Approximate values from a learned model for possibly hypothetical materials (not first-principles results)

| formula | symmetry | functional | VB spin-splitting coefficient α [eV Å] |
|---|---|---|---|
| ThZr$_{2}$Co$_{3}$O$_{9}$ | R3m, No. 160 | ML-r2SCAN+SOC | 0.0914 |